Calculated results with some random noise added

Calculations on a complex of substitutional Sn on the Ga sublattice and a F_i interstitial in crystalline InGaZnO4, with Ga and Zn ordered in rows with approximate HSE06 (remark: F_i can rearrange into a lower defect) yield a binding energy with the Fermi level at the conduction band's bottom of 1.6 eV.
Calculations on the Si-on-Al substitution paired with one Hf atom in place of a host Al atom at nearest-neighbour distance in alpha-Al2O3 in R-3c with approximate HSE06 yield a charge-conserving binding energy for Hf_Al(+1) + Si_Al(-1) → Hf_Al–Si_Al(0) of 2.61 eV.
With approximate HSE06, we obtain for Ti replacing a Mg atom paired with an O vacancy in rock-salt MgO a binding energy (positive if they attract) (between neutral defects) of 0.55 eV.
Calculations on Mg on Ga's site next to interstitial Ga in hexagonal GaN with approximate HSE06 (remark: Mg_Ga–Ga_i(+2) has rearranged away from the named sites) yield a binding energy, neutral complex from neutral partners of 4.55 eV.
Calculations on C on As's site next to Te on As's site in In0.5Ga0.5As, with In and Ga in alternate (001) planes (the real alloy is mostly random) with approximate HSE06 yield a binding energy, neutral complex from neutral partners of 1.03 eV.
With approximate HSE06, we obtain for a vacancy on the Ga sublattice with Ge substituting for Ga as its nearest neighbour in β-Ga2O3 (remark: the host may rearrange around v_Ga(-2); v_Ga can rearrange into a lower defect) a binding energy for E_F pinned at mid-gap of 1.63 eV.
With approximate HSE06, we obtain for a complex of Ge at an Al site and Y on the Al site in wurtzite AlN in P63mc (remark: the host may rearrange around Ge_Al–Y_Al(-2); some electrons of Ge_Al–Y_Al(-2) may be the host's own; a lower state of Ge_Al–Y_Al(-2) may be missing) a binding energy of the complex formed via Ge_Al(-1) + Y_Al(0) + e⁻ → Ge_Al–Y_Al(-2) of 0.55 eV.
With approximate HSE06, we obtain for a complex of Cl in place of one Se atom and N substituting for Se in 2H-WSe2 in P63/mmc an energy released by the reaction Cl_Se(+1) + N_Se(-1) → Cl_Se–N_Se(0) of 0.78 eV.
Calculations on the nearest-neighbour pair of an empty O lattice site and the C-on-O substitution in HfO2 in Pca21 with approximate HSE06 yield a binding energy of the complex formed via C_O(-2) + v_O(+2) → C_O–v_O(0) of 1.59 eV.
With approximate HSE06, we obtain for C replacing a S atom next to a S vacancy in molybdenite (MoS2) in P63/mmc an equilibrium binding energy at mid-gap of 1.17 eV.
With approximate HSE06, we obtain for Mg on Hf's site next to Y on Zr's site in HfZrO4 in Pc (an ordered alloy) (remark: the host may rearrange around Mg_Hf–Y_Zr(+1); the host may rearrange around Mg_Hf(+1); a lower state of Mg_Hf(+1) may be missing; the host may rearrange around Y_Zr(+1)) a binding energy (positive if they attract) (Fermi level at the host's own trapped hole's level) of 0.77 eV.
Calculations on C on As's site next to C on As's site in zinc-blende BAs with approximate HSE06 yield a binding energy when E_F lies at the valence band's top of 0.08 eV.
Calculations on the nearest-neighbour configuration of a single S atom replacing Si and Te occupying one Si site in diamond cubic Si in Fd-3m with approximate HSE06 yield a binding energy associated with S_Si(0) + Te_Si(0) → S_Si–Te_Si(0) of 1.49 eV.
Calculations on a F_i interstitial beside a C_Si substitution in α-quartz SiO2 in P3221 with approximate HSE06 (remark: some electrons of C_Si–F_i(-3) may be the host's own; C_Si–F_i(-3) may not be converged; C_Si–F_i can rearrange into a lower defect; some electrons of C_Si(-2) may be the host's own; the host may rearrange around C_Si(-2); F_i can rearrange into a lower defect) yield a binding energy (positive if they attract) (C_Si(-2) + F_i(-1) → C_Si–F_i(-3)) of -0.71 eV.
With approximate HSE06, we obtain for N on the O sublattice paired with Zr at a site normally held by In at nearest-neighbour distance in bixbyite In2O3 in Ia-3 a binding energy in the neutral charge state of 1.29 eV.
Calculations on the first-neighbour pair formed by Al at a site normally held by Si and the B-on-Si substitution in hafnon, HfSiO4 with approximate HSE06 (remark: Al_Si–B_Si can rearrange into a lower defect) yield a binding energy (positive if they attract) (Fermi level at mid-gap) of -0.63 eV.